Predictions of a model fitted to DFT for possibly hypothetical materials (not first-principles results):

[ML-r2SCAN] Al₆Fe₅MgV₃ (space group Pm): plasma frequency ωp = 1.81 eV